Output of a DFT surrogate for materials that may not exist (not first-principles results).

When the AlAs1−xSbx (x = 0.625)–InxAl1−xAs (x = 0.1875) heterointerface on InAs(001) is calculated with ML-HSE06 + spin-orbit coupling (remark: this method failed a lab check), the conduction band offset ΔEc (positive if lower in AlAs0.375Sb0.625) is -0.24 eV.
We ran ML-r²SCAN with HSE06 band edges on a potassium vacancy defect (Vac_K) in K5CuAs2 [P63/mmc, no. 194] (remark: further charges may be stable) and found that its (+/0) CTL above the VBM is 0.18 eV.
When a tellurium vacancy defect (Vac_Te) in ordered AgAlTe0.5S1.5 [C2, no. 5] is calculated with ML-r²SCAN with HSE06 band edges (remark: further charges may be stable), the (0/-) CTL above the VBM is 1.91 eV.
We ran ML-r²SCAN on La2PdN [Cmcm, no. 63] and found that its Drude plasma energy ħΩ_p is 3.54 eV.
We ran ML-r²SCAN+rVV10 with HSE06 band edges on monolayer MoSe2 on AuIn2(111) (remark: this method failed a lab check) and found that its Schottky barrier to the conduction band is 0.61 eV.
We ran ML-HSE06 + spin-orbit coupling on the CdSe–Cd0.875Mg0.125Se0.25Te0.75 heterointerface on Zn0.0625Cd0.9375Te(001) (remark: this method failed a lab check) and found that its conduction band offset ΔEc (positive if lower in CdSe) is 0.52 eV.
When the Ti (10-11)–HfS2 monolayer interface is calculated with ML-r²SCAN+rVV10 with HSE06 band edges (remark: this method failed a lab check), the Schottky barrier to the conduction band is 0.54 eV.
When silicon-site carbon (C_Si) in MgSi2O5 [P-1, no. 2] is calculated with ML-r²SCAN with HSE06 band edges (remark: further charges may be stable), the (+/0) CTL above the VBM is 1.41 eV.
When the Ti2Ga3–Si (100) interface, with Cl segregated at the interface is calculated with ML-r²SCAN, the interfacial energy is 0.71 J/m².
When Sb47Se41Ge12 glass is calculated with ML-r²SCAN+rVV10 (remark: a learned potential made the glass), the elastic modulus (E) is 24.8 GPa.
When the Zr5Si3–N-terminated diamond (100) interface is calculated with ML-r²SCAN, the interfacial energy is 2.04 J/m².
We ran ML-r²SCAN on a neutral Se vacancy in LaYSn3Se6 [R-3m] (Se-rich) and found that its formation energy E_f is 3.00 eV.
We ran ML-r²SCAN on amorphous Ge50La26Al24 oxide (remark: a learned potential made the glass) and found that its formation energy is -2.76 eV per atom.
We ran ML-HSE on CdS2 [Pnnm, no. 58] and found that its E_form is -0.40 eV per atom.
When LaIrZnGa [C2/m, no. 12] is calculated with ML-r²SCAN, the E_form is -0.70 eV per atom.
When ordered Hg0.25Cd0.75S [P-43m, no. 215] is calculated with ML-r²SCAN+rVV10, the compression modulus is 63 GPa.